Estimates, from a fitted model

For each compound: ML-estimated rigidity [gigapascals]; ML-estimated bulk modulus B [GPa]
CaHg(HfO3)2 75, 159
TaC0.8556N0.0744 204, 334
Nb0.3519Rh0.0621Mo0.588Co1.998 107, 243
Cr(NO3)2 12.5, 20.1
Ca2.99Mg0.01Fe1.94Al0.06Si3O12 89, 156
KFeAg4C2ClO6 17.0, 59
Cd2Ge 25.9, 59
Si0.93Ge0.07 61, 93